Machine-learning estimates, not calculations

Q: What does ML-predicted r2SCAN+rVV10 give for cubic ZrB12(110) on top of orthorhombic Y3Ge5(001)?
A: The work of separation is 2.15 J/m².